Surrogate-model predictions

| compound | functional | remark | result |
|---|---|---|---|
| Pm-3m TaIr3(100)/P4/nmm PbClF(001) | ML-estimated r2SCAN+rVV10 | this method failed a lab check: work of separation | ideal work of separation (W_sep) 0.8 J m-2 |
| Pmn21 Cu2MgSiSe4(010) on Pnma BaH2(001) | ML-estimated r2SCAN+rVV10 | - | ideal work of separation (W_sep) 1 J m-2 |
| I-42d CuInSe2(110)/P-4m2 AlGaAs2(100) [zincblende (110)] | ML-estimated r2SCAN+rVV10 | - | ideal work of separation (W_sep) 1.5 J m-2 |
| Fm-3m Fe3Al(100)/Pnma SrCaSi(001) | ML-estimated r2SCAN+rVV10 | this method failed a lab check: work of separation | ideal work of separation (W_sep) 1.8 J m-2 |
| Ag(111)/TiSi-ended Ti5Si3(0001) interface | ML-estimated r2SCAN+rVV10 | this method has passed no lab check, and failed one on pairs that react | separation work 2.3 J m-2 |
| Fm-3m Cu(100)/I4/mmm Ba2ZnN2(110) | ML-estimated r2SCAN+rVV10 | this method failed a lab check: work of separation | ideal work of separation (W_sep) 1.3 J m-2 |
| Ce(111)/Ta-ended tungsten carbide-structured TaN(10−11) interface | ML-estimated r2SCAN+rVV10 | this method has passed no lab check, and failed one on pairs that react | separation work 3.3 J m-2 |
| C2/m CuAl(001)/P4/mmm MnPt(001) | ML-estimated r2SCAN+rVV10 | - | ideal work of separation (W_sep) 3.7 J m-2 |
| Pm-3m FeRh(110)/F-43m VFeSb(100) | ML-estimated r2SCAN+rVV10 | this method failed a lab check: work of separation | ideal work of separation (W_sep) 3.1 J m-2 |
| Pb(111)/NbC(001) interface | ML-estimated r2SCAN+rVV10 | this method has passed no lab check, and failed one on pairs that react | separation work 0.9 J m-2 |
| Pm-3m PaIr3(111) on Fm-3m Co(100) | ML-estimated r2SCAN+rVV10 | - | ideal work of separation (W_sep) 4.5 J m-2 |
| Pm-3m TiIr3(110)/Cmc2_1 Bi2SiO5(110) | ML-estimated r2SCAN+rVV10 | this method failed a lab check: work of separation | ideal work of separation (W_sep) 2.5 J m-2 |
| Ir(111)/ZrSi2(001) interface | ML-estimated r2SCAN+rVV10 | this method has passed no lab check, and failed one on pairs that react | separation work 4.3 J m-2 |
| P6_3/mmc Re(0001)/Fm-3m YB12(100) | ML-estimated r2SCAN+rVV10 | - | ideal work of separation (W_sep) 4.8 J m-2 |
| Pm-3m TbZn(100)/Fd-3m Ge(111) | ML-estimated r2SCAN+rVV10 | this method failed a lab check: work of separation | ideal work of separation (W_sep) 2.6 J m-2 |
| I41md TaAs(103) on Im-3m Nb(100) | ML-estimated r2SCAN+rVV10 | - | ideal work of separation (W_sep) 3.5 J m-2 |
| Pnma HfSi(110)/Pnma Pd3B(001) | ML-estimated r2SCAN+rVV10 | - | ideal work of separation (W_sep) 3.5 J m-2 |
| W(110) on ZrO2(−111) (baddeleyite structure) | ML-estimated r2SCAN+rVV10 | this method failed a lab check: a work of adhesion's change between two substrates | separation work 1.8 J m-2 |
| R-3m Pt2Te3(0001) on Fm-3m Pt(110) | ML-estimated r2SCAN+rVV10 | - | ideal work of separation (W_sep) 2.1 J m-2 |
| Fm-3m Pt(111) on P6/mmm TaB2(10-12) | ML-estimated r2SCAN+rVV10 | - | ideal work of separation (W_sep) 4.7 J m-2 |
| P2_12_12 Pd7Se4(010)/Pm-3m RuAl(110) | ML-estimated r2SCAN+rVV10 | - | ideal work of separation (W_sep) 3 J m-2 |
| P42/mnm MoO2(100) on P213 PdGa(110) | ML-estimated r2SCAN+rVV10 | - | ideal work of separation (W_sep) 1.2 J m-2 |
| P2_1/c Co2Al9(101)/Pmn2_1 Cu3AsS4(010) | ML-estimated r2SCAN+rVV10 | this method failed a lab check: work of separation | ideal work of separation (W_sep) 2.2 J m-2 |
| R-3m CaCN2(01-12)/Pna2_1 LiB3O5(100) | ML-estimated r2SCAN+rVV10 | - | ideal work of separation (W_sep) 1.1 J m-2 |
| Pm-3m PrHg(110)/Pm-3m CoGa(110) | ML-estimated r2SCAN+rVV10 | - | ideal work of separation (W_sep) 2.6 J m-2 |
| R-3m Sb(0001)/Pm-3m ThTe(110) | ML-estimated r2SCAN+rVV10 | - | ideal work of separation (W_sep) 1 J m-2 |
| I4/m Ta4N5(001)/Fm-3m BaSe(100) | ML-estimated r2SCAN+rVV10 | this method failed a lab check: work of separation | ideal work of separation (W_sep) 1 J m-2 |
| Imma BaAg2(112)/F-43m NbRuSb(110) | ML-estimated r2SCAN+rVV10 | this method failed a lab check: work of separation | ideal work of separation (W_sep) 1.8 J m-2 |
| Cu(001)/Sr-ended SrZrO3(010) interface | ML-estimated r2SCAN+rVV10 | this method failed a lab check: a work of adhesion's change between two substrates | separation work 1 J m-2 |
| R-3m RbHoSe2(10-14)/R-3m B6P(10-11) | ML-estimated r2SCAN+rVV10 | - | ideal work of separation (W_sep) 1.2 J m-2 |
| Pm-3m YMg(110) on F-43m GaSb(110) | ML-estimated r2SCAN+rVV10 | this method failed a lab check: work of separation | ideal work of separation (W_sep) 1.8 J m-2 |
| Fm-3m Ir(111)/Pm-3m NbRh3(111) | ML-estimated r2SCAN+rVV10 | - | ideal work of separation (W_sep) 5.8 J m-2 |